Approximate values from a learned model (not first-principles results).

Within ML-r²SCAN, a neutral Se vacancy (VSe) in La₆SeO₁₂ in R3̄ (Se-rich) is found to have a formation energy of 8.31 eV.
A neutral Al vacancy (VAl) in Cs₂₀Se₂Al₈TiNb₈MoTe₄₀ in C2 (Al-rich) was studied in ML-r²SCAN, where its formation energy equals 2.08 eV.